Machine-learning estimates, not calculations

crystal & space group & system & method & charge-conserving binding energy for Bi_Si(+1) + Pt_C(-1) → Bi_Si–Pt_C(0) [eV] \\
\hline
4H-SiC & P63mc & nearest-neighbor pair of platinum substituting for carbon and a Bi_Si substitution & estimated HSE06 & 1.18 \\